Rough figures, taken from calculations and perturbed at random.

Approximate HSE06 puts the dopant energy at the interface relative to that in bulk In₀.₅Al₀.₅As for Bi_As or Bi_P at the In₀.₅Al₀.₅As/InP(001) interface (at a coverage of 1.43 × 10¹⁴ atoms cm⁻²) at about -0.13 eV.
System: GaAs on Ge(001) with Si incorporated on Ge sites at the interface (at a coverage of 0.78 × 10¹⁴ atoms cm⁻²); functional: approximate r2SCAN; impurity energy at the interface relative to the Ge interior: about -0.1 eV.
When indium occupying Ge or Si lattice sites at the interface of Si₀.₅Ge₀.₅ on (110)-oriented silicon (at a coverage of 1.19 × 10¹⁴ atoms cm⁻²) (remark: the alloy is an ordered stand-in) is treated with approximate HSE06, the impurity energy at the interface relative to the Si interior is about -0.2 eV.
This section concerns Ge on (110) Si with In substitution for either Ge or Si at the interface (at a coverage of 1.59 × 10¹⁴ atoms cm⁻²), whose impurity energy at the interface relative to the Si interior in approximate r2SCAN is about -0.4 eV.
In the approximate r2SCAN description of Sc_Ga or Sc_In at the In₀.₅Ga₀.₅P/GaAs(001) interface (at a coverage of 0.78 × 10¹⁴ atoms cm⁻²), the dopant energy at the interface relative to that in bulk GaAs is -0.32 eV.
The approximate r2SCAN result for the impurity energy at the interface relative to the Si interior of Sb_Ge or Sb_Si at the interface between Si and the Si₀.₇₅Ge₀.₂₅(001) substrate (at a coverage of 0.83 × 10¹⁴ atoms cm⁻²) (remark: the alloy is an ordered stand-in) is 0.03 eV.
The approximate HSE06 value of the dopant energy at the interface relative to that in bulk In₀.₅Al₀.₅P for the Se-on-P substitutional defect at the interface of In₀.₅Al₀.₅P on (001)-oriented In₀.₅Ga₀.₅P (at a coverage of 1.55 × 10¹⁴ atoms cm⁻²) is 0.03 eV.
Approximate r2SCAN | F (interstitial) at the boundary between the Si₀.₅Ge₀.₅ layer and the underlying Si(001) (at a coverage of 0.84 × 10¹⁴ atoms cm⁻²) (remark: the alloy is an ordered stand-in) | impurity energy at the interface relative to the Si interior | -0.02 eV
Within approximate r2SCAN, the impurity energy at the interface relative to the Si interior for Bi_Ge or Bi_Si at the interface between Si and the Si₀.₇₅Ge₀.₂₅(001) substrate (at a coverage of 1.66 × 10¹⁴ atoms cm⁻²) (remark: the alloy is an ordered stand-in) comes to about 0.00 eV.
[approximate r2SCAN] The dopant energy at the interface relative to that in bulk GaAs for the C-on-As substitutional defect at the interface of Al₀.₅Ga₀.₅As on (001)-oriented GaAs (at a coverage of 1.56 × 10¹⁴ atoms cm⁻²) is -0.25 eV.
Modelling the In₀.₅Al₀.₅As/In₀.₅Ga₀.₅As(001) heterojunction with an interfacial F interstitial (at a coverage of 1.44 × 10¹⁴ atoms cm⁻²) with approximate r2SCAN, one finds that the dopant energy at the interface relative to that in bulk In₀.₅Ga₀.₅As is -0.68 eV.
